# Surrogate-model predictions for possibly hypothetical materials (not calculations)

* MgBe3Te4 (C2): ML-HSEsol electronic permittivity 6.4
* amorphous germanium-antimony-tellurium-selenium (24 at.% Ge, 16 at.% Sb, 13 at.% Te and 47 at.% Se): an ML model of a learned potential density 4.9 g/cm³
* amorphous Te54Al18Sc15Ta13 oxynitride with 6% N: ML-r2SCAN meta-GGA (remark: a learned potential made the glass) predicted gap with tail states 2.6 eV
* AgMgInTe3 (C2221): ML-r2SCAN meta-GGA electronic permittivity by r2SCAN 7.4
* Cs3PWSO10 (Pnma): ML-r2SCAN meta-GGA mean electron mass 11 electron masses
* crystalline Be3Zn on HfO2: ML-r2SCAN meta-GGA (remark: a learned potential made the glass) unrelaxed work of separation 2.8 J/m²
* amorphous Si-doped WO3 (14 cation % Si): ML-r²SCAN+rVV10 (remark: a learned potential made the glass) Young's modulus 39 GPa
* BaCaCoF7 (Pnma): ML-r²SCAN+U energy of formation -3.4 eV per atom
* Mn4Al3Si5 (P4mm), (001) surface: ML-r2SCAN meta-GGA surface energy 1.9 J/m²
* NdZn8C2N9 (Pnma): ML-HSE06 hybrid DFT (remark: 4f levels left out) predicted band gap 2.5 eV
* PrMgPt (P-62m): ML-r2SCAN meta-GGA bulk modulus 81 GPa
* HgCd4S5 (I-4m2): ML-r2SCAN meta-GGA bulk modulus 60 GPa
* FrPd5La12O24 (I-4), neutral O vacancy, O-rich: ML-r2SCAN meta-GGA defect formation energy 1.9 eV
* LaCrSeO6 (P-31c), absolute temperature 300 K: ML-r²SCAN+U isotopically pure lattice thermal conductivity 8 W/(m K)
* thulium oxyorthosilicate (C2/c), Tm self-interstitial: ML-HSE06 hybrid DFT (remark: further charges may be stable; 4f levels left out) transition level above valence band (+1/0) 5.8 eV
* YZn3N3 (P63/mmc), Li on Zn's site: ML-r²SCAN with HSE06 band edges (remark: further charges may be stable) transition level above valence band (0/-1) 0.0 eV
* Pnma IrSi(011) on P63mc ZnS(0001)A [4H polytype]: ML-r²SCAN+rVV10 with HSE06 band edges (remark: this method failed a lab check) electron barrier 1.8 eV
* SrTi0.5Zr0.5O3/LaScO3, strained to PrScO3 (001): an ML model of a dielectric-dependent hybrid + SOC (remark: this method failed a lab check) electron barrier from the first layer into the second 1.7 eV
* (001) BaSc2In2O7 surface (P42/mnm): ML-r2SCAN meta-GGA surface energy 1.2 J/m²
* amorphous lanthanum-silicon-boron-hydrogen (23 at.% La, 17 at.% Si, 46 at.% B and 14 at.% H, 2.307 g/cc): ML-r²SCAN+rVV10 (remark: a learned potential made the glass) Young's modulus 114 GPa
* Ti3C2Cl2/MoS2 monolayer junction: ML-r²SCAN+rVV10 with HSE06 band edges (remark: this method failed a lab check) electron barrier 0.5 eV
* Al4Sb2Te2S (Cm): ML-r²SCAN+rVV10 energy of formation -0.5 eV per atom
* C8F4N8Tl2 (C2/c): ML-r²SCAN+rVV10 mean electron mass 4 electron masses
* (103) MgSc2Se3 surface (Immm): ML-RPBE adsorption energy of H by RPBE 0.2 eV
* CdZn2BeTe4 (R-3m): ML-r²SCAN+rVV10 bulk modulus 47 GPa
* (101) Mg3Zr9Co4 surface (P2/m): ML-r2SCAN meta-GGA work function 3.6 eV
* (10-10) Y2PtB3C3Bi surface (R3): ML-DFT (PBEsol) surface energy 1.7 J/m²
* Ta2Si2O8(SO4) (Cc), (010) slab: ML-r²SCAN+rVV10 ionization potential 8.0 eV
* pyrite-type PdAs2(100)/hexagonal CdS(11-20) contact: ML-r²SCAN+rVV10 with HSE06 band edges (remark: this method failed a lab check) electron barrier 0.5 eV
* Mg2GeS4 (Pnma): ML-r²SCAN+rVV10 predicted band gap 2.8 eV
* monolayer PtS2 on TaSe2: ML-r²SCAN+rVV10 unrelaxed work of separation 0.3 J/m²
* Nb4Sn3 (I4/mmm): ML-r2SCAN meta-GGA plasma frequency 3.2 eV